Machine-learning estimates for real and hypothetical materials (not simulated directly)

With ML-r2SCAN+rVV10 with HSE06 band edges, we obtain for the rutile IrO₂(100)/tetragonal Pb₂ZrTiO₆(110) [perovskite (100)] interface (remark: this method failed a lab check) a hole barrier of 1.57 eV.